Fe2Zr3O8 [C2/m], (100) surface
functional: an ML model of the study of adsorption in HSE06+D4 (starting from r2SCAN's structures)
ΔE_ads(OH) at the HSE06-D4 level: 0.17 eV